Surrogate-model predictions

compound, symmetry, system, theory, remark, result
monoclinic ZrO2, -, extra F atom between lattice sites next to a single O interstitial, ML-predicted HSE06, -, binding energy of the pair in charge state -1 0.32 eV
wurtzite ZnO, P63mc, complex of a La atom occupying a Zn site and a Be atom at an interstitial site, ML-HSE06, -, energy gain upon La_Zn(+1) + Be_i(+2) → La_Zn–Be_i(+3) -0.93 eV
SiC, F-43m, "In_Si-V_Si pair, q = -2, 3C", surrogate HSE06, -, rate-limiting migration barrier 4.23 eV
diamond cubic Si, Fd-3m, C_i-Fe_i complex, surrogate HSE06, -, "energy lowering upon pairing, C_i(0) + Fe_i(+1) → C_i–Fe_i(+1) 1.09 eV"
monoclinic HfO2, -, nearest-neighbour pair of substitutional C on the O site and one Li atom in place of a host Hf atom, surrogate HSE06, -, binding energy with the Fermi level at mid-gap 4.47 eV
germanium, -, Te on the Ge site paired with a Ge vacancy in the 0 charge state, surrogate r2SCAN, -, activation energy for migration 1.2 eV
zinc-blende InP, -, interstitial C next to interstitial Li, ML-HSE06, -, binding energy of the complex formed via C_i(-1) + Li_i(+1) → C_i–Li_i(0) 0.84 eV
rutile SnO2, -, vacancy on the Sn site beside Si on the Sn site, ML-estimated HSE06, -, defect-pair binding energy for Si_Sn(0) + v_Sn(0) → Si_Sn–v_Sn(0) 1.09 eV
Cu2O, Pn-3m, empty O lattice site and the F_O substitutional defect side by side, ML-predicted HSE06, -, charge-neutral pair binding energy -0.07 eV
bixbyite In2O3, Ia-3, single C interstitial in the first coordination shell of substitutional Ge on the In site, surrogate HSE06, -, binding energy for E_F pinned at the host's own trapped hole's level -0.83 eV
wurtzite gallium nitride, "P63mc, hexagonal", O-on-N substitution complexed with interstitial vanadium, ML-predicted HSE06, -, binding energy of the complex (energy cost of separating the pair) for (O_N–vanadium_i)× formed from O_N• + vanadium_i× + e⁻ 0.47 eV
h-BN, P63/mmc, 1NN complex of Ta occupying one B site with substitutional Ge on the B site, ML-predicted HSE06, -, binding energy associated with Ge_B(+1) + Ta_B(0) → Ge_B–Ta_B(+1) 1.41 eV
bixbyite Y2O3, -, Hf_Y + V_Y complex carrying total charge -2, ML-estimated r2SCAN, -, energy barrier for diffusion (excluding formation) 3.18 eV
Al2O3, R-3c, "As hopping via vacancies, corundum, on O's site, paired with a vacancy of O, charge +1", surrogate r2SCAN, -, migration barrier 2.89 eV
hexagonal La2O3, -, La vacancy paired with a Mn atom at an interstitial site, estimated HSE06, -, binding energy (positive if they attract) (Fermi level at the conduction band's bottom) 0.17 eV
YOF, R-3m, "Zr migration by the interstitial mechanism, rhombohedral, charge +4", ML-estimated HSE06, -, rate-limiting migration barrier 2.42 eV
tetragonal SrTiO3, -, N at a site normally held by O as a nearest neighbour of Al at a site normally held by Ti, ML-HSE06, shallow levels aren't counted, energy of the +1/-2 transition below the conduction band bottom 1.59 eV
wurtzite AlN, -, Sb_Al-Sr_Al complex, ML-estimated HSE06, -, binding energy for Sb_Al(+2) + Sr_Al(-1) → Sb_Al–Sr_Al(+1) 1.1 eV
β-Ga2O3, -, interstitial Ni atom paired with an interstitial Ga atom at nearest-neighbour distance, ML-estimated HSE06, shallow levels aren't counted, thermodynamic charge transition level (+3/+1) from the valence band 3.52 eV
GaSb-I, -, 1NN complex of a single H interstitial with Ge at a site normally held by Ga, ML-estimated HSE06, -, binding energy with the Fermi level at mid-gap 0.4 eV
rock-salt MgO, -, carbon atom occupying an oxygen site next to an In_Mg substitution, ML-HSE06, shallow levels aren't counted, transition level above valence band (+1/0) 2.62 eV
fluorite CaF2, -, Zn on Ca's site next to interstitial Ni, ML-HSE06, -, binding energy for E_F pinned at the conduction band's bottom 0.47 eV
bulk 2H-WSe2, -, K on the W sublattice as a nearest neighbour of the Nb_W substitutional defect, ML-estimated HSE06, shallow levels aren't counted, -1/-2 ionization level above the VBM 0.79 eV
Y3Al5O12, Ia-3d, "C(i) in charge state -2, garnet", surrogate r2SCAN, -, activation energy for migration 1.23 eV